Output of a DFT surrogate for real and hypothetical materials (not first-principles results):

[ML-r²SCAN+rVV10 with HSE06 band edges] 1L h-BN contacted by Pd(111) (remark: this method failed a lab check): n-type Schottky barrier = 3.26 eV
[ML-r2SCAN] Y2PdHfRe6Ir2 (P3m1, trigonal): shear modulus μ = 78 GPa
[ML-r2SCAN] Al2Ti3Si2O13 (P31m, trigonal): optical dielectric constant calculated with r2SCAN = 3.94
[ML-r2SCAN] Zr5O2N (C2/c, monoclinic): E_form = -1.95 eV per atom
[ML-r²SCAN on a learned potential's paths] HfTeO4 (Pca21), O migration by the vacancy mechanism, charge: -2, path: the easiest: migration energy ΔE_m = 0.56 eV
[ML-HSE06] V3Ag9Bi3AuO18 (P1, triclinic), neutral oxygen vacancy, O-rich: formation energy E_f = 1.44 eV
[ML-r²SCAN with HSE06 band edges] AuPb2 on SiGe(110) (remark: this method failed a lab check): n-type Schottky barrier = 0.84 eV
[ML-r²SCAN+rVV10] BaY3 (C2/m) (remark: without LO-TO splitting): ω_max(Γ) = 141 cm⁻¹
[ML-r2SCAN] a-SiO2/a-HfO2 heterostructure with a ternary oxide interlayer of 75 cation% Ca and 25 cation% Sc (remark: a learned potential made the glass; this method failed a lab check; the HfO2 is largely crystalline): ΔV_th = -0.694 V
[ML-r2SCAN] Sr4MgCdCuS7 (R3m, rhombohedral): shear modulus μ = 27.6 GPa
[ML-r²SCAN+rVV10] BaEuPBr (R3m), (10-14) surface: work function Φ = 2.20 eV
[ML-r2SCAN] ZnBeO2 (I-42d, tetragonal): estimated E_gap = 3.43 eV
[ML-r²SCAN+rVV10] melt-quenched amorphous 58.1B2O3·29.1TiO2·12.8Ta2O5 (remark: a learned potential made the glass): density = 3.38 g cm⁻³
[an ML model of a dielectric-dependent hybrid with spin–orbit coupling] junction between PbHfO3 and LaAl0.5Y0.5O3, pseudomorphic on PbTiO3(001) (remark: this method failed a lab check): barrier height for electrons going from the first layer to the second layer = 2.73 eV
[ML-r²SCAN+rVV10] MgSiTe3 in bilayer form (remark: this method failed a lab check): interlayer separation energy = 0.244 J/m^2
[ML-r²SCAN+rVV10] 1L MoSe2 contacted by Pd(110): work of adhesion W_adh for rigid separation = 1.47 J/m^2